Properties predicted by machine learning (not first-principles results)

With ML-r2SCAN+rVV10 with HSE06 band edges, we obtain for I4/mmm NbPd3(001) on P21212 As2SO6(001) (remark: this method failed a lab check) a Schottky barrier height for electrons of 2.70 eV.
Calculations on a Bi(0001) (R-3m) contact to ZnSiN2(010) (Pna2_1), lattice match 2 with ML-r2SCAN+rVV10 with HSE06 band edges (remark: this method failed a lab check) yield a Schottky barrier height for electrons of 2.44 eV.
With ML-r2SCAN+rVV10 with HSE06 band edges, we obtain for a VN(100) (Fm-3m) contact to Rb2Se3(110) (Cmc2_1) (remark: this method failed a lab check) a Schottky barrier height for electrons of 0.34 eV.
With ML-r2SCAN+rVV10 with HSE06 band edges, we obtain for a Nb2GaC(10-10) (P6_3/mmc) contact to BaCu2S2(101) (Pnma) (remark: this method failed a lab check) a Schottky barrier height for electrons of 1.00 eV.
With ML-r2SCAN+rVV10 with HSE06 band edges, we obtain for a NbPd3(001) (I4/mmm) contact to Si3Ge(210) (P-4m2) [diamond structure (310)] (remark: this method failed a lab check) a Schottky barrier height for electrons of 0.50 eV.
With ML-r2SCAN+rVV10 with HSE06 band edges, we obtain for a TiIr3(111) (Pm-3m) contact to Ag2SiO3(001) (P2_12_12_1) (remark: this method failed a lab check) a Schottky barrier height for electrons of 0.44 eV.
Calculations on a TiAl3(001) (I4/mmm) contact to HfZrO4(101) (P-1) [baddeleyite (-101)] with ML-r2SCAN+rVV10 with HSE06 band edges (remark: this method failed a lab check) yield a Schottky barrier height for electrons of 1.11 eV.
Calculations on a MoO2(100) (P4_2/mnm) contact to Ca2V2O7(101) (P-1) with ML-r2SCAN+rVV10 with HSE06 band edges (remark: this method failed a lab check) yield a Schottky barrier height for electrons of 1.60 eV.
Calculations on a Ti(10-11) (P6_3/mmc) contact to Y3GaO6(110) (Cmc2_1) with ML-r2SCAN+rVV10 with HSE06 band edges (remark: this method failed a lab check) yield a Schottky barrier height for electrons of 1.11 eV.
Calculations on a Co(100) (Fm-3m) contact to RbF(100) (Fm-3m) with ML-r2SCAN+rVV10 with HSE06 band edges (remark: this method failed a lab check) yield a Schottky barrier height for electrons of 2.42 eV.
Calculations on a NiAl(110) (Pm-3m) contact to Sb2Te3(0001) (R-3m) with ML-r2SCAN+rVV10 with HSE06 band edges (remark: this method failed a lab check) yield a Schottky barrier height for electrons of -0.19 eV.
Calculations on a Pd7Se4(110) (P2_12_12) contact to Cu3AsS4(110) (Pmn2_1) with ML-r2SCAN+rVV10 with HSE06 band edges (remark: this method failed a lab check) yield a Schottky barrier height for electrons of 0.43 eV.